| Compound | Symmetry | System | Theory | Ionization potential (IP) [eV] |
|---|---|---|---|---|
| Mg2SeS | Pmmn | (011) surface | ML-DFT (r2SCAN) | 5.9 |
| NaPOF5(001) | P-1 | - | ML-r²SCAN+rVV10 | 8.3 |
| PtSnSe(001) | Pbca | - | ML-r²SCAN+rVV10 | 5.5 |
| CsKAs(11-20) | P63/mmc | - | ML-r²SCAN+rVV10 | 1.8 |
| K5Na2Li3Sn5Te10(001) | Pnma | - | ML-r²SCAN+rVV10 | 4.1 |
| BaLa2Sn3Se2F16(211) | I4/mmm | - | ML-DFT (r2SCAN) | 6.3 |
| barium zirconate(110) | I4/mcm | - | ML-DFT (r2SCAN) | 4.7 |
| pyrochlore-type indium disilicate(211) | - | - | ML-r²SCAN+rVV10 | 6.5 |
| Ba24RhSb5Br30(100) | C2/m | - | ML-DFT (r2SCAN) | 3.3 |
| HfCuF4(0001) | R-3 | - | ML-DFT (r2SCAN) | 4.5 |
| MgS | R-3c | (01-12) surface | ML-r²SCAN+rVV10 | 5.9 |
| MoB2Po4(01-12) | R-3m | - | ML-r²SCAN+rVV10 | 4.4 |
| Sr4Mn2TaSbO11F(010) | Cmc21 | - | ML-DFT (r2SCAN) | 3.5 |
| LiScSi2O6(110) | C2/c | - | ML-DFT (r2SCAN) | 7.6 |
| Be2Zn2Sb6S4O9 | P21/c | (101) surface | ML-DFT (r2SCAN) | 5.5 |
| Ag2ZnSnS4 | Pc | (010) surface | ML-DFT (r2SCAN) | 6.1 |